Q: What does ML-r2SCAN+rVV10 give for a TbMg(100)/magnesium germanium nitride (010) stack (remark: this method failed a lab check)?
A: The ideal work of separation is 3.07 J/m².

Q: What does ML-r2SCAN+rVV10 give for a titanium monoxide (001)/CaPdF₆(123̄2) stack (remark: this method failed a lab check)?
A: The ideal work of separation is 5.98 J/m².